# Predictions of a model fitted to DFT for possibly hypothetical materials (not first-principles results)

- Ca3Ti3Si2H2O12 (space group P-1, triclinic), oxygen self-interstitial, in the growth that favours it most: ML-r²SCAN with HSE06 band edges (remark: further charges may be stable) formation energy with Fermi level at valence band top (charge -1) 4.77 eV
- RbScS2 (space group P3m1), interstitial H, in the growth that favours it most: ML-r²SCAN with HSE06 band edges (remark: further charges may be stable) formation energy with Fermi level at valence band top (charge -1) 4.08 eV